# Learned estimates of DFT results for known or invented materials (not first-principles results)

Calculations on Ba₂Ca₂BiSbS [#107] with ML-r2SCAN and r2SCAN+rVV10 yield an optical index n of 3.01.